Machine-learning estimates, not calculations

Within surrogate HSE06, a Hf atom occupying an Al site paired with W at an Al site in θ-Al2O3 in C2/m (remark: shallow levels aren't counted) is found to have an energy of the 0/-1 transition above the valence band top of 5.55 eV.
The Ta_W-Mn_i pair in 2H-WSe2 in P63/mmc was studied in ML-predicted HSE06, where its charge-conserving binding energy for Ta_W(-1) + Mn_i(+3) → Ta_W–Mn_i(+2) equals 1.34 eV.
The -2 state of C-site In with an adjacent C vacancy in 3C-SiC was studied in ML-estimated r2SCAN, where its migration barrier equals 5.75 eV.
Within surrogate r2SCAN, Ru(i)^+2 in tetragonal ZrO2 is found to have a migration enthalpy of 2.89 eV.